amorphous ZrO2 with a crystalline CuTc overlayer, interfacial oxygen 4.5 nm⁻²
functional: ML-r²SCAN
remark: a learned potential made the glass; this method failed a lab check
gate electrode EWF: 4.8 eV

cesium beryllium arsenide (CsBeAs) (P6_3/mmc, hexagonal), (11-24) facet, from the bulk band edges
functional: ML-r²SCAN
ionization energy: 3.0 eV

two-layer AgC2N2H2Se2Cl
functional: ML-r²SCAN+rVV10
remark: this method failed a lab check
work of separation W_sep: 0.31 J m⁻²

cesium potassium gold oxide (CsK2AuO2) (C2/m, monoclinic)
functional: ML-r²SCAN
remark: without LO-TO splitting
ω_max(Γ): 547 cm-1

intermetallic Lu8Zn4Pd3Pt (P6/mmm, hexagonal)
functional: ML-r²SCAN+rVV10
G-modulus: 36 GPa

amorphous LaAlSiOx (La:Al:Si = 72:19:9)
functional: ML-r²SCAN
remark: a learned potential made the glass
estimated band gap Eg including band-tail states: 4.0 eV

lead dysprosium oxide (Pb2Dy2O7) (Fd-3m, cubic), Cl replacing O
functional: ML-r²SCAN with HSE06 band edges
remark: further charges may be stable; 4f levels left out
donor level (0/+) above Ev: 2.4 eV

aluminum oxynitride glass (AlO0.673N0.551)
functional: ML-r²SCAN
remark: a learned potential made the glass
static dielectric constant: 9